Rough figures, taken from calculations and perturbed at random

{"formula": "cubic red copper oxide", "sg": "Pn-3m", "case": "Cl–Cl defect pair (Cl_{O}–Cl_{O})", "xc": "approximate hybrid DFT (HSE06)", "binding energy for Cl_{O} (q = 0) + Cl_{O} (q = +1) → (Cl_{O}–Cl_{O}) (q = +1) (energy cost of separating the pair) [eV]": 1.02}
{"formula": "rutile GeO2", "sg": "P42/mnm", "case": "vacancy of O next to a vacancy of O", "xc": "approximate hybrid DFT (HSE06)", "binding energy for neutral pair from neutral constituents (energy cost of separating the pair) [eV]": 0.95}
{"formula": "zircon-type ZrSiO4", "case": "H–F defect pair (H_{i}–F_{O})", "xc": "approximate hybrid DFT (HSE06)", "binding energy for E_F at midgap (energy cost of separating the pair) [eV]": -0.69}
{"formula": "zinc-blende GaAs", "sg": "F-43m", "case": "O on As's site next to a vacancy of As", "xc": "approximate hybrid DFT (HSE06)", "remark": "the host may rearrange around O_As–v_As(0); O_As–v_As(-2) can rearrange into a lower defect; the host may rearrange around O_As–v_As(-2); O_As–v_As can rearrange into a lower defect", "(2-/0) thermodynamic transition level above the valence band edge [eV]": 0.94}
{"formula": "CaF2", "sg": "Fm-3m", "case": "Cu migration by the vacancy mechanism, fluorite-type, on Ca's site, paired with a vacancy of Ca, charge -2, unpaired electrons: 1", "xc": "approximate DFT (r2SCAN)", "3D migration barrier [eV]": 2.3}
{"formula": "C", "sg": "Fd-3m", "case": "Ge on C's site next to interstitial C", "xc": "approximate hybrid DFT (HSE06)", "binding energy for Ge_{C} (q = 0) + C_{i} (q = -1) → (Ge_{C}–C_{i}) (q = -1) (energy cost of separating the pair) [eV]": 2.81}
{"formula": "bixbyite scandium sesquioxide", "case": "vacancy–Si defect pair (v_{Sc}–Si_{Sc})", "xc": "approximate hybrid DFT (HSE06)", "(4-/2-) thermodynamic transition level above the valence band edge [eV]": 5.37}
{"formula": "fcc aluminium", "case": "migration of the Pd_{Al}–v_{Al} pair", "xc": "approximate DFT (r2SCAN)", "3D migration barrier [eV]": 0.9}
{"formula": "monoclinic hafnium zirconate", "sg": "Pc", "case": "Y–Ta defect pair (Y_{Zr}–Ta_{Hf}), alloy in an ordered configuration", "xc": "approximate hybrid DFT (HSE06)", "remark": "some electrons of Ta_Hf–Y_Zr(-5) may be the host's own; Ta_Hf–Y_Zr(-5) may not be converged; some electrons of Ta_Hf(-4) may be the host's own", "binding energy for Ta_{Hf} (q = -4) + Y_{Zr} (q = -1) → (Ta_{Hf}–Y_{Zr}) (q = -5) (energy cost of separating the pair) [eV]": -0.44}
{"formula": "monoclinic zirconium(IV) oxide", "case": "Sc–Ca defect pair (Sc_{Zr}–Ca_{Zr})", "xc": "approximate hybrid DFT (HSE06)", "remark": "the host may rearrange around Ca_Zr–Sc_Zr(-1); the host may rearrange around Ca_Zr(0)", "binding energy for Ca_{Zr} (q = 0) + Sc_{Zr} (q = -1) → (Ca_{Zr}–Sc_{Zr}) (q = -1) (energy cost of separating the pair) [eV]": 0.3}
{"formula": "θ-aluminum(III) oxide", "case": "migration of the La_{Al}–v_{Al} pair, charge state -3", "xc": "approximate hybrid DFT (HSE06)", "remark": "The r2SCAN search in the smaller supercell gave a path whose top lies 0.3 eV above this path's highest saddle in that same cell", "[0 1 0] migration barrier [eV]": 2.58}
{"formula": "c-elemental silicon", "case": "Ni–P defect pair (Ni_{i}–P_{Si})", "xc": "approximate hybrid DFT (HSE06)", "binding energy for P_{Si} (q = +1) + Ni_{i} (q = 0) + e⁻ → (P_{Si}–Ni_{i}) (q = 0) (energy cost of separating the pair) [eV]": -0.29}
{"formula": "β-trisilicon tetranitride", "case": "C–Al defect pair (C_{Si}–Al_{Si})", "xc": "approximate hybrid DFT (HSE06)", "remark": "the host may rearrange around Al_Si–C_Si(+1)", "(0/+) thermodynamic transition level above the valence band edge [eV]": -0.09}
{"formula": "wurtzite zinc monoxide", "sg": "P6_3mc", "case": "vacancy–Cl defect pair (v_{O}–Cl_{O})", "xc": "approximate hybrid DFT (HSE06)", "binding energy for E_F at the VBM (energy cost of separating the pair) [eV]": -1.17}
{"formula": "wurtzite aluminium nitride", "sg": "P6_3mc", "case": "nitrogen–aluminum divacancy (v_{N}–v_{Al})", "xc": "approximate hybrid DFT (HSE06)", "(0/+) thermodynamic transition level above the valence band edge [eV]": 1.96}
{"formula": "wurtzite gallium mononitride", "case": "Fe–Al defect pair (Fe_{Ga}–Al_{Ga})", "xc": "approximate hybrid DFT (HSE06)", "binding energy for Al_{Ga} (q = 0) + Fe_{Ga} (q = 0) → (Al_{Ga}–Fe_{Ga}) (q = 0) (energy cost of separating the pair) [eV]": 0.27}
{"formula": "polar orthorhombic hafnium(IV) oxide", "sg": "Pca2_1", "case": "Sc–N defect pair (Sc_{Hf}–N_{O})", "xc": "approximate hybrid DFT (HSE06)", "(2-/0) thermodynamic transition level above the valence band edge [eV]": 2.41}
{"formula": "fcc iridium", "case": "He_{i} diffusion", "xc": "approximate DFT (r2SCAN)", "3D migration barrier [eV]": 0.15}
{"formula": "h-boron nitride", "sg": "P6_3/mmc", "case": "O–B defect pair (O_{N}–B_{N})", "xc": "approximate hybrid DFT (HSE06)", "binding energy for B_{N} (q = 0) + O_{N} (q = +1) → (B_{N}–O_{N}) (q = +1) (energy cost of separating the pair) [eV]": -0.13}
{"formula": "β-gallium sesquioxide", "sg": "C2/m", "case": "Si–Si defect pair (Si_{Ga}–Si_{Ga})", "xc": "approximate hybrid DFT (HSE06)", "binding energy for Si_{Ga} (q = +1) + Si_{Ga} (q = +1) → (Si_{Ga}–Si_{Ga}) (q = +2) (energy cost of separating the pair) [eV]": -0.16}
{"formula": "4H-SiC", "sg": "P63mc", "case": "Ge on Si's site next to a vacancy of Si", "xc": "approximate hybrid DFT (HSE06)", "remark": "Ge_Si–v_Si can rearrange into a lower defect; v_Si can rearrange into a lower defect", "binding energy for E_F at midgap (energy cost of separating the pair) [eV]": 0.03}
{"formula": "zinc-blende aluminium arsenide", "case": "W_{i} diffusion, charge state 0", "xc": "approximate hybrid DFT (HSE06)", "remark": "At the highest saddle the closed shell isn't the lowest electronic state; If the spin changes on the way, to 2 unpaired electrons, the barrier in r2SCAN could be as low as 2.65 eV", "3D migration barrier [eV]": 2.99}
{"formula": "2H-tungsten(IV) sulfide", "sg": "P6_3/mmc", "case": "vacancy–Nb defect pair (v_{S}–Nb_{W})", "xc": "approximate hybrid DFT (HSE06)", "binding energy for Nb_{W} (q = -1) + v_{S} (q = 0) → (Nb_{W}–v_{S}) (q = -1) (energy cost of separating the pair) [eV]": -0.28}
{"formula": "zircon-type hafnium(IV) silicate", "case": "antisite Si on the Hf sublattice", "xc": "approximate hybrid DFT (HSE06)", "(2-/-) thermodynamic transition level above the valence band edge [eV]": 5.62}